Estimates for ideal, clean interfaces

1. MoP₂(010)/YCuS₂(100) stack: ML-estimated r²SCAN+rVV10 (remark: this method failed a lab check: work of separation) work of separation (WoS) 0.5 J/m^2
2. TiC(100)/TiSi(001) stack: ML-estimated r²SCAN+rVV10 work of separation (WoS) 2.3 J/m^2